Estimates for ideal, clean interfaces

ML-predicted r²SCAN+rVV10 run on ScPd3(100) deposited on Ag2BaGeS4(100) (remark: this method failed a lab check: work of separation) finished: work of separation = 1.8 J/m²
ML-predicted r²SCAN+rVV10 run on P6/mmm YGa2(11-20) on P4/mmm K2PtCl4(100) (remark: this method failed a lab check: work of separation) finished: work of separation = 0.4 J/m²
ML-predicted r²SCAN+rVV10 run on titanium(10-10) deposited on gold(111) finished: work of separation = 4.1 J/m²
ML-predicted r²SCAN+rVV10 run on Pm-3m BaMoO3(110) on P4/mmm BaNb7O9(001) finished: work of separation = 1.2 J/m²
ML-predicted r²SCAN+rVV10 run on dimolybdenum boride (211) deposited on Pd3Sn(100) finished: work of separation = 4.1 J/m²
ML-predicted r²SCAN+rVV10 run on lanthanum monotelluride (100) deposited on vanadium nitride (100) finished: work of separation = 1.3 J/m²
ML-predicted r²SCAN+rVV10 run on Fm-3m Au(111) on Im-3m Na(100) finished: work of separation = 1.4 J/m²
ML-predicted r²SCAN+rVV10 run on thulium oxyiodide (001) deposited on strontium pyroniobate (010) finished: work of separation = 0.3 J/m²
ML-predicted r²SCAN+rVV10 run on niobium arsenide (101) deposited on molybdenum disilicide (001) finished: work of separation = 2.8 J/m²
ML-predicted r²SCAN+rVV10 run on magnesium fluoride (101) deposited on AlO2H(100) finished: work of separation = 1.7 J/m²
ML-predicted r²SCAN+rVV10 run on P63/mmc Cr2AlC(0001) on P63/mmc Hf3Al3C5(0001) finished: work of separation = 3.8 J/m²
ML-predicted r²SCAN+rVV10 run on R-3m Ba3Nb2O8(01-12) on R-3m NaHoS2(10-14) finished: work of separation = 0.8 J/m²
ML-predicted r²SCAN+rVV10 run on Ir3Si4(100) deposited on tetragonal germanium dioxide (110) (remark: this method failed a lab check: work of separation) finished: work of separation = 1.8 J/m²
ML-predicted r²SCAN+rVV10 run on cobalt disulfide (100) deposited on cadmium(0001) finished: work of separation = 0.7 J/m²
ML-predicted r²SCAN+rVV10 run on niobium(110) deposited on BaPdS2(010) (remark: this method failed a lab check: work of separation) finished: work of separation = 2.3 J/m²
ML-predicted r²SCAN+rVV10 run on Pm-3m CoGa(110) on Pnma CoB(110) finished: work of separation = 3.9 J/m²